Estimates, from a fitted model

# ML-estimated thermal conductivity [W/(m K)]; ML-estimated polycrystalline bulk modulus [GPa]; ML-estimated shear modulus [gigapascals]; ML-estimated enthalpy of formation [eV/atom]; ML-estimated Debye temperature [K]
Cr4As2.7P0.3: 2.71, 105, 63, -0.31, 370
LuFe4P12: 8.2, 155, 120, -0.56, 650
Sn3Co2Se3: 4.30, 90, 53, -0.37, 300
magnesium germanium arsenide: 8.4, 63, 27, -0.34, 300
NbSnSe2: 10.7, 64, 27, -0.80, 210
Ga1.94Al0.06O3: 8.9, 186, 80, -2.30, 560
FeBi: 7.4, 58, 33, 0.14, 200
Rb2PtBr4I2 (space group I4/mmm, no. 139): 0.53, 15.1, 7.0, -1.06, 120
Cu9SiSbPd: 42.9, 128, 47, -0.10, 300
RbLi2P: 2.72, 20.9, 15, -0.62, 300
SbGaS3: 1.39, 26.4, 16, -0.57, 220
EuNi2Sb2: 15.6, 71, 34, -0.65, 210
WO2.4S0.6: 4.61, 53, 37, -1.83, 290
BeSb: 14.8, 71, 53, -0.03, 360
FeS5Ti2: 1.89, 65, 37, -1.25, 370
Ca2CdWO6 (space group Fm-3m, no. 225): 2.28, 135, 61, -2.61, 410
NaSc3Se7Sn: 1.34, 52, 23, -1.47, 230
Li2LuFeF8: 2.76, 68, 33, -3.37, 390
Pr3Al5O12 (space group Ia-3d, no. 230): 8.2, 176, 100, -3.61, 630
Ba3CdPtO6: 1.25, 109, 45, -2.17, 310
KCaBi: 1.77, 24.6, 13, -0.81, 190
MnNbO3: 3.77, 168, 67, -2.59, 470
Ta5Al3O17: 5.4, 225, 120, -3.16, 560
Ca4.95Nd0.05P3O12F: 2.04, 96, 44, -3.36, 550